Output of a DFT surrogate for materials that may not exist:

We ran ML-r2SCAN meta-GGA on Co5Ir (Amm2) and found that its estimated electronic band gap is 0.00 eV.

We ran ML-r²SCAN+rVV10 with HSE06 band edges on the CaF2(111) [Fm-3m]/CsICl2(12-32) [R-3m] heterojunction and found that its VBO (CaF2 relative to CsICl2) is -2.99 eV.